## cobalt monoaluminide (space group Pm3̄m), Alᵢ diffusion, path: the easiest
ML-r2SCAN on a learned potential's paths results
migration energy: 0.78 eV

## AcCd2O2(PO4) (space group Pnma), Cd migration by the interstitial mechanism, charge: 2, path: the easiest
ML-r2SCAN on a learned potential's paths results
migration energy: 0.23 eV

## RbZn₂GaSe₄ (space group I4̄2m), Rbᵢ diffusion, ion charge: 1, path: the easiest
ML-r2SCAN on a learned potential's paths results
migration energy: 0.30 eV

## Ag₃AlS₃ (space group P2₁/c), migration of the silver vacancy, ion charge: 2, path: the easiest
ML-HSE06 on a learned potential's paths results
migration energy: 0.15 eV

## ordered Mg₀.₁₂₅Hg₀.₈₇₅S (space group F4̄3m), Mgᵢ diffusion, ion charge: 2, path: the easiest
ML-HSE06 on a learned potential's paths results
migration energy: 0.75 eV

## AlSnN (space group Pmn2₁), migration of the nitrogen vacancy, path: the easiest
ML-r2SCAN on a learned potential's paths results
migration energy: 2.28 eV

## Al2TaSbO8 (space group Imm2), Al migration by the interstitial mechanism, charge: 2, path: the easiest
ML-r2SCAN+rVV10 on a learned potential's paths results
migration energy: 1.50 eV

## C₄H₁₂AgAsS₅ (space group Cc), migration of the silver vacancy, ion charge: 1, path: the easiest
ML-r2SCAN+rVV10 on a learned potential's paths results
migration energy: 0.51 eV

## AsSe₂ (space group C2), migration of the arsenic vacancy, ion charge: 2, path: the easiest
ML-r2SCAN+rVV10 on a learned potential's paths results
migration energy: 0.79 eV

## barium difluoride (space group P4₂/mnm), migration of the fluorine vacancy, ion charge: -1, path: the easiest
ML-r2SCAN on a learned potential's paths results
migration energy: 0.20 eV

## Sr₂Zr₇O₁₆ (space group R3̄), migration of the strontium vacancy, ion charge: 2, path: the easiest
ML-HSE06 on a learned potential's paths results
migration energy: 1.36 eV

## Na5SnAu5S7 (space group P1), Sn migration by the vacancy mechanism, charge: 2, path: the easiest
ML-r2SCAN+rVV10 on a learned potential's paths results
migration energy: 1.23 eV

## BeSnP2 (space group I-42d), Be migration by the interstitial mechanism, charge: 2, path: the easiest
ML-r2SCAN+rVV10 on a learned potential's paths results
migration energy: 0.84 eV

## FeBe4 (space group Pnnm), Be migration by the vacancy mechanism, path: the easiest
ML-r2SCAN on a learned potential's paths results
migration energy: 0.70 eV

## La₂IrGa₁₀ (space group I4/mmm), Gaᵢ diffusion, path: the easiest
ML-r2SCAN on a learned potential's paths results
migration energy: 0.48 eV

## Zn₃Sb₄O₆F₆ (space group I4̄3m), Fᵢ diffusion, ion charge: -1, path: the easiest
ML-r2SCAN on a learned potential's paths results
migration energy: 0.44 eV